Machine-learning estimates, not calculations

Within ML-HSE06, C on N's site next to W on B's site in h-BN (space group P63/mmc) is found to have a binding energy (positive if they attract) (C_N(-1) + W_B(0) → C_N–W_B(-1)) of 0.93 eV.
Within surrogate HSE06, the manganese–yttrium complex (Mn_{Ga}–Y_{Ga}) in wurtzite GaN is found to have a binding energy (positive if they attract) (Fermi level at mid-gap) of 0.24 eV.